Machine-learning estimates, not calculations

With ML-predicted r2SCAN+rVV10, we obtain for a Pt3Te4 (0001) [R-3m]/NbN (10-12) [P-6m2] junction a W_sep of 2.09 J m⁻².

Calculations on a NdCd (110) [Pm-3m]/Sr2TiO4 (001) [I4/mmm] junction with ML-predicted r2SCAN+rVV10 (remark: this method failed a lab check: work of separation) yield a W_sep of 1.13 J m⁻².